ML-r2SCAN+rVV10 with HSE06 band edges predicts that a silicon (110) (Fd-3m)/barium magnesium tungstate (110) (Fm-3m) stack has a valence offset (film less substrate) of 3.56 eV.
an ML model of a dielectric-dependent hybrid with spin–orbit coupling predicts that the β-Al0.25In0.25Ga1.5O3–β-(Al0.25Ga0.75)2O3 heterointerface, pseudomorphic on β-Al1.5In0.5O3(001) (remark: this method failed a lab check) has a hole barrier from the first layer into the second of -0.03 eV.
ML-r2SCAN+rVV10 with HSE06 band edges gives a Ga self-interstitial (Ga_i) in Sr3Ga2P4 (strontium gallium phosphide) (space group Pnnm) (remark: further charges may be stable) a transition level above valence band (+1/0) of 1.21 eV.
ML-r2SCAN predicts that V6MnAl (space group Pm-3) has a resistivity at 300 K of 50 μΩ cm.